Learned estimates of DFT results for possibly hypothetical materials (not first-principles results)

With ML-HSE06+SOC, we obtain for an InxGa1−xAs (x = 0.3125)/InxAl1−xSb (x = 0.5625) heterostructure, pseudomorphic on InP(001) an estimated band gap E_g of In0.3125Ga0.6875As of 0.6 eV.

With ML-r²SCAN, we obtain for GaCdLa4N2 (No. 187) a lightness in the CIE L*a*b* color space of 74.

With ML-HSE06, we obtain for Cd2TiAs4O14 (No. 135) an estimated lowest direct bandgap of 4.3 eV.

Calculations on Nb4RbCl11 (No. 51) with ML-r²SCAN+rVV10 yield a universal elastic anisotropy index of 2.0.

Calculations on Rh2Sn3TaBa6Se3 (No. 63) with ML-r²SCAN yield an imaginary part of the interband dielectric function at 3 eV of 7.8.

Calculations on PSbS3 (No. 148) with ML-r²SCAN+rVV10 shifted to the HSE06 gap yield a photon energy hν at the 10 per micron onset of direct absorption of 2.6 eV.

Calculations on Al2Ti4NO (No. 63) with ML-r²SCAN yield an imaginary part of the interband dielectric function at 1 eV of 31.

Calculations on Ag2CdTiS4 (Pmn21) with ML-r²SCAN yield an electron polaron binding energy of 41 meV.